Surrogate-model predictions

Ta2Se3(10-1) (P21/m) grown on Mo3B2(201) (P4/mbm) by surrogate r²SCAN+rVV10 → ideal work of separation 1.4 J/m²
I4/mcm Ta2Ni(110) on P-421m AgYTe2(101) by surrogate r²SCAN+rVV10 (remark: this method failed a lab check: work of separation) → ideal work of separation 2.31 J/m²
ZrO2(111) (Fm-3m) grown on CaCd2P2(0001) (P-3m1) by surrogate r²SCAN+rVV10 → ideal work of separation 0.72 J/m²
CuAl2(101) (I4/mcm) grown on NaHoS2(10-14) (R-3m) by surrogate r²SCAN+rVV10 (remark: this method failed a lab check: work of separation) → ideal work of separation 0.92 J/m²
CaCl2(100) (Pnnm) grown on PbSe(100) (Fm-3m) by surrogate r²SCAN+rVV10 → ideal work of separation 0.37 J/m²
P6/mmm NbB2(0001) on I4/mcm CoSn2(110) by surrogate r²SCAN+rVV10 → ideal work of separation 3.66 J/m²
TaN(11-20) (P-6m2) grown on LaBO3(100) (Pnma) by surrogate r²SCAN+rVV10 (remark: this method failed a lab check: work of separation) → ideal work of separation 1.8 J/m²
Th(100) (Fm-3m) grown on BaAgSb(10-10) (P63/mmc) by surrogate r²SCAN+rVV10 (remark: this method failed a lab check: work of separation) → ideal work of separation 1.11 J/m²
NdTe(100) (Fm-3m) grown on Xe(111) (Fm-3m) by surrogate r²SCAN+rVV10 (remark: this method failed a lab check: work of separation) → ideal work of separation 0.13 J/m²
BiAlO3(11-20) (R3c) grown on CaCN2(01-12) (R-3m) by surrogate r²SCAN+rVV10 → ideal work of separation 1.36 J/m²
MoO2(100) (P42/mnm) grown on CoSi2(110) (Fm-3m) by surrogate r²SCAN+rVV10 → ideal work of separation 1.9 J/m²
interface between Ba(110) and Mo2N(100) (anti-anatase type) by surrogate r²SCAN+rVV10 (remark: this method has passed no lab check, and failed one on pairs that react) → ideal work of separation 1.69 J/m²
Im-3m K(110) on Ibam V6Si5(011) by surrogate r²SCAN+rVV10 → ideal work of separation 0.95 J/m²
NaTmS2(10-14) (R-3m) grown on CdTe(110) (F-43m) by surrogate r²SCAN+rVV10 → ideal work of separation 0.35 J/m²
SiTe2(0001) (P-3m1) grown on TiS3(10-1) (P21/m) by surrogate r²SCAN+rVV10 (remark: this method failed a lab check: work of separation) → ideal work of separation 0.3 J/m²
SnSe(010) (Cmcm) grown on GaSb(100) (F-43m) by surrogate r²SCAN+rVV10 → ideal work of separation 0.51 J/m²